Compound & Symmetry & System & Method & Remark & Result \\
\hline
PtPdNb(001) slab & P4/nmm & - & ML-RPBE & - & adsorption energy of H by RPBE -0.2 eV \\
Mg & P6$_3$/mmc & single silicon impurity atom & ML-r2SCAN & - & heat of solution from its element 0.1 eV \\
Na$_2$Si$_2$O$_5$ & P2$_1$ & - & ML-r2SCAN & - & shear modulus 32 GPa \\
Pb$_2$Y$_4$N$_3$ & R$\bar{3}$m & - & ML-r2SCAN & - & plasma energy in r2SCAN 3.9 eV \\
Sr (001) in contact with Ti-terminated Ti$_5$Si$_3$ (10$\bar{1}$1) & - & - & ML-r²SCAN+rVV10 & this method failed a lab check & work of separation 1.6 J/m² \\
Th2HfO6 & Pbcn & (111) surface, from the bulk band edges & ML-HSE06 & - & ionization energy 7.2 eV \\
La$_3$PON$_4$(010) slab & P$\bar{1}$ & - & ML-r2SCAN & - & ionization energy 2.8 eV \\
Ge–Si–S glass (15 at.% Ge, 27 at.% Si and 58 at.% S) & - & - & an ML model of a learned potential & - & density 2.1 g/cm³ \\
amorphous Zr45Ti47Hf8 & - & - & ML-r2SCAN & a learned potential made the glass & formation energy 0.1 eV/atom \\
β-Al0.75Ga1.25O3/β-AlGaO3 on β-In0.25Ga1.75O3(010) & - & - & an ML model of a dielectric-dependent hybrid + SOC & this method failed a lab check & electron barrier from the first layer into the second 0.3 eV \\
Sr$_3$V$_4$Zn$_3$O$_{16}$ & Aem2 & - & ML-r²SCAN+U & - & formation energy -2.6 eV/atom \\
Zr$_5$Al$_4$(001) slab & Pnma & - & ML-r2SCAN & - & surface energy 1.8 J/m2 \\
Sr$_2$Mn$_2$O$_7$ & C2/m & - & ML-r2SCAN & - & mean linear thermal expansion at 300 K 4 ppm/K \\
orthorhombic YGe (001)/orthorhombic BaSi$_2$O$_5$ (100) Schottky contact & - & - & ML-r²SCAN+rVV10 with HSE06 band edges & this method failed a lab check & electron barrier 1.2 eV \\
Zn (0001) in contact with HfC (110) & - & - & ML-r²SCAN+rVV10 & this method failed a lab check & work of separation 3.0 J/m² \\
rutile RuO$_2$ (101)/L21 Co$_2$FeAl (110) interface & - & - & ML-r²SCAN+rVV10 & this method failed a lab check & work of separation 3.2 J/m² \\